Machine-learning estimates for possibly hypothetical materials (not simulated directly)

We ran ML-r2SCAN on an Yb₃Si₅/GaN(0001) Schottky contact and found that its interface energy is 1.0 J/m². We ran ML-r2SCAN on a ScP/O-terminated diamond(110) Schottky contact and found that its interface energy is -2.4 J/m². We ran ML-r2SCAN on NbB on InAlP2(001) and found that its interface energy is 1.2 J/m². We ran ML-r2SCAN on YPb2 on AlAs(001) and found that its interface energy is 0.0 J/m². When a TaPd₂/ZnO(0001) Schottky contact is calculated with ML-r2SCAN, the interface energy is -0.3 J/m². When a ZrAg/diamond(100) Schottky contact is calculated with ML-r2SCAN, the interface energy is 2.7 J/m². We ran ML-r2SCAN on a Be₅Au/InP(110) Schottky contact and found that its interface energy is 0.8 J/m². When a ScGe/Ga₂AsSb(001) Schottky contact is calculated with ML-r2SCAN, the interface energy is 0.0 J/m². When a VPt₃/diamond(111) Schottky contact is calculated with ML-r2SCAN, the interface energy is 3.6 J/m². We ran ML-r2SCAN on a Hf/c-BN(110) Schottky contact and found that its interface energy is 1.3 J/m². When a PtAl₂/ZnO(000-1) Schottky contact is calculated with ML-r2SCAN, the interface energy is -2.5 J/m². We ran ML-r2SCAN on a TaCr₂/Ge(110) Schottky contact and found that its interface energy is 1.0 J/m². When a V₃Rh/GaP(110) Schottky contact is calculated with ML-r2SCAN, the interface energy is 0.7 J/m². When PtSi on GaN(000-1) is calculated with ML-r2SCAN, the interface energy is 1.1 J/m². We ran ML-r2SCAN on an IrGa/InGaAs₂(001) Schottky contact and found that its interface energy is 0.8 J/m². When Sc5Si3 on Si(111), with segregated Ir is calculated with ML-r2SCAN, the interface energy is 0.0 J/m². We ran ML-r2SCAN on a RhIn/Si(100) Schottky contact, with interfacial Zr and found that its interface energy is -0.1 J/m². We ran ML-r2SCAN on an YIr₂/BeTe(001) Schottky contact and found that its interface energy is 0.4 J/m². When a V₃Pd/6H-SiC(0001) Schottky contact is calculated with ML-r2SCAN, the interface energy is 1.4 J/m². When an YRh₅/c-BN(110) Schottky contact is calculated with ML-r2SCAN, the interface energy is 2.9 J/m². When an Ag/ZnSe(001) Schottky contact is calculated with ML-r2SCAN, the interface energy is 0.8 J/m². When a HfMo₂/AlN(0001) Schottky contact is calculated with ML-r2SCAN, the interface energy is 1.8 J/m². When a Sc₅Si₃/GaAs(110) Schottky contact is calculated with ML-r2SCAN, the interface energy is -0.5 J/m². When a TiSe/GaP(100) Schottky contact is calculated with ML-r2SCAN, the interface energy is 0.7 J/m². We ran ML-r2SCAN on a Mg₂Cu/InGaP₂(110) Schottky contact and found that its interface energy is 0.1 J/m². We ran ML-r2SCAN on a Bi/CdZnTe₂(110) Schottky contact and found that its interface energy is 0.5 J/m². We ran ML-r2SCAN on a TaPd₂/Si(111) Schottky contact, with interfacial Ti and found that its interface energy is -0.2 J/m². When a Fe₃Si/CdSe(10-10) Schottky contact is calculated with ML-r2SCAN, the interface energy is 2.0 J/m². When a HfGe₂/AlGaN₂(10-10) Schottky contact is calculated with ML-r2SCAN, the interface energy is 0.5 J/m². When a Hf₃Rh₅/CdTe(110) Schottky contact is calculated with ML-r2SCAN, the interface energy is 0.9 J/m². When a Ti₃Pt₅/GaSb(110) Schottky contact is calculated with ML-r2SCAN, the interface energy is 0.6 J/m². When a Ti₂AlC/4H-SiC(000-1) Schottky contact is calculated with ML-r2SCAN, the interface energy is -1.1 J/m².